Estimated by a model fitted to DFT

Compound, System, Functional, Result
ferroelectric orthorhombic HfO2, Cd_Hf substitutional defect immediately neighbouring F substituting for O, ML-estimated HSE06, charge-conserving binding energy for Cd_Hf(-2) + F_O(-1) → Cd_Hf–F_O(-3) 0.65 eV
zinc-blende GaAs, calcium replacing a gallium atom paired with calcium at a gallium site, ML-estimated HSE06, binding energy when E_F lies at the conduction band's bottom -0.4 eV